Y₅Al₃Co₂Si₄Ge₂ (R3m, No. 160)
functional: ML-DFT-r2SCAN
electron-phonon resistivity at 300 K: 52 μΩ-cm

SmPdGa (Pnma, No. 62)
functional: ML-PBEsol with spin–orbit coupling
electron-phonon resistivity at 300 K: 62 μΩ-cm

ThFe₃C (Pm3̄m, No. 221)
functional: ML-DFT-r2SCAN
electron-phonon resistivity at 300 K: 26 μΩ-cm

Ba₃Pt₇O₂ (R3̄m, No. 166)
functional: ML-DFT-PBEsol
electron-phonon resistivity at 300 K: 58 μΩ-cm

Mg₂Nb₂Ni₃P₆ (P1, No. 1)
functional: ML-DFT-r2SCAN
electron-phonon resistivity at 300 K: 80 μΩ-cm

ZrH₂ (I4/mmm, No. 139)
functional: ML-PBEsol with spin–orbit coupling
electron-phonon resistivity at 300 K: 17 μΩ-cm

Al₂VZn₂ (P3̄, No. 147)
functional: ML-DFT-r2SCAN
electron-phonon resistivity at 300 K: 31 μΩ-cm

ScZrTiOs₂Ir (P4mm, No. 99)
functional: ML-DFT-r2SCAN
electron-phonon resistivity at 300 K: 6 μΩ-cm

Y₃NiS₂ (Immm, No. 71)
functional: ML-DFT-r2SCAN
electron-phonon resistivity at 300 K: 53 μΩ-cm

Y₆AgIn₅ (Cmmm, No. 65)
functional: ML-DFT-PBEsol
electron-phonon resistivity at 300 K: 53 μΩ-cm

HfTa₉Ni₁₂Ag₃Pt₆ (P3m1, No. 156)
functional: ML-DFT-r2SCAN
electron-phonon resistivity at 300 K: 65 μΩ-cm

BaGe₃ (Pm3̄m, No. 221)
functional: ML-PBEsol with spin–orbit coupling
electron-phonon resistivity at 300 K: 51 μΩ-cm